Estimates for ideal, clean interfaces

* Cmcm CaAg(001) on R3c BiFeO3(11-20): ML-predicted r2SCAN+rVV10 (remark: this method failed a lab check: work of separation) work of separation 2.28 J/m²
* TiSi(210)/Mo2N(101) interface: ML-predicted r2SCAN+rVV10 work of separation 3.88 J/m²
* Rh(111) on Mo2C(111) (ζ-Fe2N structure): ML-predicted r2SCAN+rVV10 (remark: this method has passed no lab check, and failed one on pairs that react) work of separation 4.14 J/m²
* AlAs(100)/PrOI(001) interface: ML-predicted r2SCAN+rVV10 work of separation 0.43 J/m²
* AlInN2(010) [wurtzite (10-10)]/Sr3V2O8(0001) interface: ML-predicted r2SCAN+rVV10 work of separation 1.18 J/m²
* InP(100)/As2O5(100) interface: ML-predicted r2SCAN+rVV10 work of separation 2.24 J/m²
* Fddd TiSi2(111) on Pnma MoGe2(001): ML-predicted r2SCAN+rVV10 work of separation 3.22 J/m²
* SrPd5(10-10)/NdCd(100) interface: ML-predicted r2SCAN+rVV10 work of separation 4.12 J/m²
* P63/mmc La(0001) on R-3m HgIn(01-12): ML-predicted r2SCAN+rVV10 work of separation 2.02 J/m²
* Pm-3m LaPb3(110) on F-43m SiGe(110): ML-predicted r2SCAN+rVV10 (remark: this method failed a lab check: work of separation) work of separation 1.65 J/m²
* IrGe4(10-10)/CoAl(100) interface: ML-predicted r2SCAN+rVV10 work of separation 4.42 J/m²
* F-43m LiZnP(110) on Fm-3m SrF2(110): ML-predicted r2SCAN+rVV10 work of separation 1.03 J/m²
* BiAlO3(11-20)/ZnSiN2(010) interface: ML-predicted r2SCAN+rVV10 work of separation 2 J/m²
* film of Be(0001) on W5Si3-type Mo5Si3(101): ML-predicted r2SCAN+rVV10 (remark: this method has passed no lab check, and failed one on pairs that react) work of separation 3.44 J/m²
* Fm-3m LuS(100) on Pmn21 AgCu2PS4(010): ML-predicted r2SCAN+rVV10 (remark: this method failed a lab check: work of separation) work of separation 1.19 J/m²
* Pm-3m FeNi3(111) on P63/mmc Pt2B(10-10): ML-predicted r2SCAN+rVV10 work of separation 3.99 J/m²